Machine-learning estimates for materials that may not exist

Within ML-r2SCAN+rVV10 with HSE06 band edges, P-3m1 HfS2(0001) on I4/mmm KAgO(110) is found to have a barrier height for holes going from HfS2 to KAgO of -0.79 eV.
rhombohedral YGaSe2 (space group R-3m) was studied in ML-HSE06+D3, where its heat of formation equals -1.43 eV/atom.
Within ML-HSE06 hybrid DFT, monoclinic TmLuO2(O2) (space group P2_1/m) is found to have a high-frequency dielectric constant of 3.68.
orthorhombic Tb(SeO3)F (space group Pnma) was studied in ML-HSE06 hybrid DFT (remark: 4f levels left out), where its predicted bandgap energy equals 6.13 eV.
Within ML-r2SCAN meta-GGA, melt-quenched amorphous Ta0.48Si0.44Al0.08O2.2 (remark: a learned potential made the glass) is found to have a predicted electronic gap counting tail states of 3.84 eV.
Se-site N in rhombohedral ZnAlAsSe (space group R3m) was studied in ML-HSE06 hybrid DFT (remark: further charges may be stable), where its trap level E_t − E_v (0/-1) equals 0.05 eV.
tetragonal NaSr4Y2B8O18Br3 (space group P4_2nm) was studied in ML-r2SCAN meta-GGA, where its heat of formation equals -2.93 eV/atom.
The (20-1) surface of La8C5 (space group C2/m) was studied in ML-r2SCAN meta-GGA, where its WF equals 2.99 eV.
a Ta2Co/diamond(111) stack was studied in ML-r2SCAN meta-GGA, where its interfacial energy equals 3.15 J m⁻².
amorphous La42Hf37Al21 oxide was studied in ML-r2SCAN with HSE06's shift (remark: a learned potential made the glass; this method failed a lab check), where its predicted E_g (Tauc) equals 5.56 eV.
Within ML-DFT (PBEsol), orthorhombic Ni2RhIr2 (space group Immm) is found to have a K_0 of 301 GPa.
Within ML-r2SCAN meta-GGA, orthorhombic Zr3Zn (space group Pmma) is found to have a heat of formation of -0.12 eV/atom.
rhombohedral Zr3Sn2IrPd10Ru2 (space group R3m) was studied in ML-r2SCAN meta-GGA, where its K_0 equals 192 GPa.
Within ML-r2SCAN on a learned potential's paths, N vacancy (V_N) diffusion in rhombohedral NPt (space group R-3m) (path: the easiest) is found to have an E_m of 1.90 eV.
monoclinic MnGa35N36 (space group Cm) was studied in ML-r2SCAN meta-GGA, where its static dielectric constant ε_0 equals 11.4.
Within ML-HSE06 hybrid DFT, the trigonal Rb2KIrCl6(11-20) surface (space group P-3m1) (from the bulk band edges) is found to have an ionization potential (IP) of 6.58 eV.